Estimates for ideal, clean interfaces

hexagonal NbN(101̄1)/cubic Si(100) junction by ML-estimated r²SCAN+rVV10 (remark: this method failed a lab check: work of separation) → ideal work of separation 2.7 J/m2
rhombohedral As(0001)/hexagonal Ta₂AlC(0001) junction by ML-estimated r²SCAN+rVV10 → ideal work of separation 2.4 J/m2
P63/mmc NiSb(10-11) on I4/mcm Mo2B(001) by ML-estimated r²SCAN+rVV10 → ideal work of separation 3.6 J/m2
cubic TbAs(100)/hexagonal NbSi₂(0001) junction by ML-estimated r²SCAN+rVV10 → ideal work of separation 1.7 J/m2
C2/m TaTe2(20-1) on P4132 Ta3Al2C(110) by ML-estimated r²SCAN+rVV10 → ideal work of separation 1.4 J/m2
cubic YbHg(111)/cubic Pt(111) junction by ML-estimated r²SCAN+rVV10 → ideal work of separation 3.4 J/m2
rhombohedral LaCuO₃(011̄2)/cubic C(100) junction by ML-estimated r²SCAN+rVV10 (remark: this method failed a lab check: work of separation) → ideal work of separation 6.7 J/m2
orthorhombic Mo₂C(010)/trigonal MgCl₂(0001) junction by ML-estimated r²SCAN+rVV10 (remark: this method failed a lab check: work of separation) → ideal work of separation 0.4 J/m2
TaN(101̄1) (ε-TaN type)–Co(0001) interface by ML-estimated r²SCAN+rVV10 (remark: this method has passed no lab check, and failed one on pairs that react) → ideal work of separation 3.5 J/m2
hexagonal BaAg₅(112̄1)/tetragonal KAgO(101) junction by ML-estimated r²SCAN+rVV10 (remark: this method failed a lab check: work of separation) → ideal work of separation 1 J/m2
tetragonal CuAu(101)/hexagonal Zr(101̄1) junction by ML-estimated r²SCAN+rVV10 → ideal work of separation 3.5 J/m2
I41/amd MoB(001) on I4/mcm Fe2B(001) by ML-estimated r²SCAN+rVV10 → ideal work of separation 6.2 J/m2
cubic PrH₂(111)/cubic SnF₃(111) junction by ML-estimated r²SCAN+rVV10 (remark: this method failed a lab check: work of separation) → ideal work of separation 1.3 J/m2
cubic Ir(110)/hexagonal La₁₀Si₈O₃(101̄0) junction by ML-estimated r²SCAN+rVV10 → ideal work of separation 4.1 J/m2
orthorhombic KO(110)/tetragonal YVO₄(100) junction by ML-estimated r²SCAN+rVV10 → ideal work of separation 1 J/m2
Fm-3m HfB12(111) on Pm-3m YbHg(110) by ML-estimated r²SCAN+rVV10 → ideal work of separation 3.3 J/m2
cubic HfN(100)/tetragonal Mn₂Au(001) junction by ML-estimated r²SCAN+rVV10 → ideal work of separation 3.7 J/m2
tetragonal NbTe₄(100)/orthorhombic Ag₂BaSnS₄(001) junction by ML-estimated r²SCAN+rVV10 (remark: this method failed a lab check: work of separation) → ideal work of separation 0.4 J/m2
tetragonal Co₂B(110)/tetragonal Mo₂N(101) junction by ML-estimated r²SCAN+rVV10 → ideal work of separation 5.2 J/m2
tetragonal Pt₂Si(112)/hexagonal AgAlO₂(101̄0) junction by ML-estimated r²SCAN+rVV10 (remark: this method failed a lab check: work of separation) → ideal work of separation 1.1 J/m2
tetragonal TiAl₃(112)/cubic NdCd(110) junction by ML-estimated r²SCAN+rVV10 → ideal work of separation 2.2 J/m2
cubic Ir(110)/orthorhombic CoB(210) junction by ML-estimated r²SCAN+rVV10 → ideal work of separation 4.8 J/m2
hexagonal Pt₂Ge(101̄1)/cubic HfC(100) junction by ML-estimated r²SCAN+rVV10 → ideal work of separation 2.9 J/m2
tetragonal TaRu(110)/hexagonal ThIr₅(0001) junction by ML-estimated r²SCAN+rVV10 → ideal work of separation 6 J/m2